* PdMgO3 in P21/m: ML-HSE electronic contribution to the dielectric constant 5.9
* B4 K6 Nb3 O24 V3 in P6̄2m: ML-HSE06, on the structure from r2SCAN ion-clamped dielectric constant from the HSE06 hybrid functional 3.5
* Fe1 Nb1 O4 in C2/m: ML-r²SCAN electronic contribution to the dielectric constant 5.3
* CaY2HfSe6 in C2/m: ML-r²SCAN high-frequency dielectric constant ε_∞ (r2SCAN) 6.4
* Mg2Bi2Se5 in P-3m1: ML-r2SCAN and r2SCAN+rVV10 electronic contribution to the dielectric constant 10
* Ca2 O6 S1 Zr1 in P2₁/c: ML-HSE electronic contribution to the dielectric constant 4.0
* Cs1 K3 S6 Sn4 in P2₁: ML-r²SCAN high-frequency dielectric constant ε_∞ (r2SCAN) 5.1
* Bi1 O3 Sr1 in R3: ML-HSE electronic contribution to the dielectric constant 4.3
* Gd2DyNbO7 in Imma: ML-HSE06, on the structure from r2SCAN electronic contribution to the dielectric constant 4.3
* Ca1 O4 Zn2 in Imma: ML-r²SCAN electronic contribution to the dielectric constant 4.8
* Al8 As3 C24 Ca24 P21 in P2₁: ML-HSE electronic contribution to the dielectric constant 7.3
* F6 Mn2 Ni1 in R3: ML-HSE electronic contribution to the dielectric constant 2.3
* C1 Np1 O5 in Imm2: ML-HSE electronic contribution to the dielectric constant 3.1
* perovskite RbVF₃: ML-HSE electronic contribution to the dielectric constant 2.4
* Ba3 Ca1 O4 in Pmn2₁: ML-r²SCAN electronic contribution to the dielectric constant 3.6
* Au1 O3 Tb1 in Pbcm: ML-HSE06, on the structure from r2SCAN ion-clamped dielectric constant from the HSE06 hybrid functional 4.9
* CsLa(NH2)4 in Cc: ML-r²SCAN high-frequency dielectric constant ε_∞ (r2SCAN) 3.0
* Cu1 Ga1 Ge1 S4 in I4̄: ML-HSE electronic contribution to the dielectric constant 6.0
* Bi2SrPb2O8 in R-3m: ML-HSE electronic contribution to the dielectric constant 5.2
* C22H42 in P-1: ML-r²SCAN high-frequency dielectric constant ε_∞ (r2SCAN) 2.5
* H12 I8 Mg1 O6 in P1̄: ML-r²SCAN high-frequency dielectric constant ε_∞ (r2SCAN) 4.6
* Bi2 La6 N10 S5 in Fm3̄m: ML-HSE electronic contribution to the dielectric constant 7.8
* Cs2 Mg2 O3 in P2₁/m: ML-r²SCAN high-frequency dielectric constant ε_∞ (r2SCAN) 3.3
* As1 Ca1 F7 Sr2 Zr1 in P4/nmm: ML-r2SCAN and HSE06 electronic contribution to the dielectric constant 3.5